Estimates, from a fitted model

Columns: ML-estimated static permittivity; ML-estimated atomic volume [Å³ per atom]; ML-estimated melting temperature T_m [K]; ML-estimated thermal conductivity [W m⁻¹ K⁻¹]
SrSmGaO4, 18.6, 13.22, 1907, 2.8
CsLaTa2O7, 53, 15.53, 1881, 1.6
PdCrO4, 7.2, 13.72, 916, 6.9
Ca4PrB3S10, 11.2, 21.5, 1316, 1.2
Eu2Ti5Se3O22, 17.7, 13.03, 1417, 2.4